SrY2Fe5As4 (space group P2_1/m)
functional: ML-r²SCAN
bulk modulus B: 84 GPa

YCo2B6 (space group Immm)
functional: ML-r²SCAN
bulk modulus B: 237 GPa

CaY2Si6Ru9 (space group Cmmm)
functional: ML-r²SCAN
bulk modulus B: 181 GPa

Cd2NaO3 (space group I4/mmm)
functional: ML-r²SCAN
bulk modulus B: 106 GPa

Re6OsPt (space group P-3m1)
functional: ML-r²SCAN
bulk modulus B: 365 GPa

Mg3H4Se (space group R-3m)
functional: ML-r²SCAN+rVV10
bulk modulus B: 39.6 GPa

ScCoGa2 (space group Cmcm)
functional: ML-r²SCAN
bulk modulus B: 114 GPa

Rb4LuBi(IO3)10 (space group C2)
functional: ML-r²SCAN
bulk modulus B: 27.7 GPa